Machine-learning estimates, not calculations

At the ML-predicted r²SCAN level, interstitial Ge (Ge<sub>i</sub>) diffusion in fluorite-type calcium fluoride (q = +4) shows a migration barrier of 2.65 eV.
According to surrogate HSE06, the Pd<sub>Si</sub>-Zn<sub>Si</sub> associate in 3C-silicon carbide (F-43m, #216) (remark: shallow levels aren't counted) has a double acceptor level (2-/1-) above E<sub>v</sub> of 1.26 eV.
At the ML-predicted HSE06 level, the Co<sub>i</sub>-Ni<sub>i</sub> associate in diamond cubic silicon (remark: shallow levels aren't counted) shows a donor level (0/1+) above E<sub>v</sub> of 1.02 eV.
At the ML-HSE06 level, the Al<sub>Hf</sub>-Be<sub>i</sub> associate in baddeleyite-type hafnium oxide shows a complex binding energy for Al<sub>Hf</sub><sup>1-</sup> + Be<sub>i</sub><sup>2+</sup> -> (Al<sub>Hf</sub>–Be<sub>i</sub>)<sup>1+</sup> (positive = bound) of 1.47 eV.
At the surrogate HSE06 level, the Cr<sub>i</sub>-Zn<sub>i</sub> associate in zincite (zinc oxide) (remark: shallow levels aren't counted) shows a triple donor level (2+/3+) above E<sub>v</sub> of 1.12 eV.
According to estimated r²SCAN, vacancy-assisted diffusion of substitutional Ta on Ga sites in zinc-blende gallium arsenide (q = -1) has a migration barrier of 2.01 eV.
At the ML-predicted HSE06 level, the Ge<sub>W</sub>-Mo<sub>W</sub> associate in 2H-tungsten diselenide (P6<sub>3</sub>/mmc, #194) shows a complex binding energy for Ge<sub>W</sub><sup>1-</sup> + Mo<sub>W</sub><sup>0</sup> -> (Ge<sub>W</sub>–Mo<sub>W</sub>)<sup>1-</sup> (positive = bound) of -0.16 eV.
According to ML-estimated HSE06, the P<sub>Al</sub>-O<sub>i</sub> associate in sapphire (alumina) has a complex binding energy for P<sub>Al</sub><sup>2+</sup> + O<sub>i</sub><sup>0</sup> -> (P<sub>Al</sub>–O<sub>i</sub>)<sup>2+</sup> (positive = bound) of 0.23 eV.
At the surrogate HSE06 level, Ga on Zr's site next to P on O's site in monoclinic ZrO2 (P21/c) shows a complex binding energy for Ga<sub>Zr</sub><sup>1-</sup> + P<sub>O</sub><sup>5+</sup> -> (Ga<sub>Zr</sub>–P<sub>O</sub>)<sup>4+</sup> (positive = bound) of 3.11 eV.
According to ML-HSE06, interstitial Ga (Ga<sub>i</sub>) diffusion in bulk 2H-tungsten disulfide (q = -1) has a migration barrier of 1.22 eV.
According to ML-predicted HSE06, the B<sub>Si</sub>-Lu<sub>Si</sub> associate in quartz (silica) (P3<sub>2</sub>21, #154) has a complex binding energy for E<sub>F</sub> at the VBM (positive = bound) of 1.51 eV.
At the estimated HSE06 level, I on Te's site next to Y on Cd's site in zinc-blende CdTe (F-43m) (remark: shallow levels aren't counted) shows a transition level (0/2+) above E<sub>v</sub> of 1.39 eV.
At the ML-HSE06 level, Nb on Zn's site next to Si on Zn's site in zinc-blende ZnS (F-43m) shows a complex binding energy for E<sub>F</sub> at the VBM (positive = bound) of -0.69 eV.
According to estimated HSE06, B on Al's site next to In on Al's site in wurtzite AlN (P63mc) (remark: shallow levels aren't counted) has a donor level (0/1+) above E<sub>v</sub> of 0.64 eV.
At the estimated HSE06 level, interstitial C next to interstitial Cr in alpha-quartz GeO2 (P3121) shows a complex binding energy for C<sub>i</sub><sup>2+</sup> + Cr<sub>i</sub><sup>2+</sup> -> (C<sub>i</sub>–Cr<sub>i</sub>)<sup>4+</sup> (positive = bound) of -2.09 eV.
At the ML-HSE06 level, the Vac<sub>O</sub>-Ga<sub>i</sub> associate in β-gallium oxide shows a complex binding energy for Vac<sub>O</sub><sup>0</sup> + Ga<sub>i</sub><sup>3+</sup> -> (Vac<sub>O</sub>–Ga<sub>i</sub>)<sup>3+</sup> (positive = bound) of 1.1 eV.
According to ML-predicted HSE06, the Hf<sub>Ga</sub>-O<sub>P</sub> associate in zinc-blende gallium phosphide has a complex binding energy for E<sub>F</sub> at the VBM (positive = bound) of 0.01 eV.
According to ML-predicted HSE06, Zr on Be's site next to a vacancy of O in wurtzite BeO (P63mc) (remark: shallow levels aren't counted) has a double donor level (1+/2+) above E<sub>v</sub> of 5.12 eV.
At the surrogate HSE06 level, the N<sub>Ga</sub>-Vac<sub>Ga</sub> associate in alpha-gallium nitride shows a complex binding energy for E<sub>F</sub> at the CBM (positive = bound) of 0.47 eV.
According to surrogate r²SCAN, interstitial Au (Au<sub>i</sub>) diffusion in zinc-blende boron nitride (q = +1) has a migration barrier of 1.67 eV.
At the ML-estimated HSE06 level, the I<sub>N</sub>-Te<sub>N</sub> associate in β-silicon nitride shows a complex binding energy for E<sub>F</sub> at the CBM (positive = bound) of -0.06 eV.
At the surrogate HSE06 level, the Al<sub>In</sub>-P<sub>Zn</sub> associate in IGZO (P2/m, #10) (ordered alloy) shows a complex binding energy for neutral pair from neutral constituents (positive = bound) of 0.11 eV.
According to estimated HSE06, the Fe<sub>Hf</sub>-Te<sub>O</sub> associate in HZO (Pc, #7) (ordered alloy) has a complex binding energy for Fe<sub>Hf</sub><sup>0</sup> + Te<sub>O</sub><sup>4+</sup> -> (Fe<sub>Hf</sub>–Te<sub>O</sub>)<sup>4+</sup> (positive = bound) of 2.2 eV.
At the ML-estimated HSE06 level, the Ga<sub>O</sub>-Zr<sub>Sc</sub> associate in C-type scandium oxide (remark: shallow levels aren't counted) shows a double donor level (1+/2+) above E<sub>v</sub> of 2.75 eV.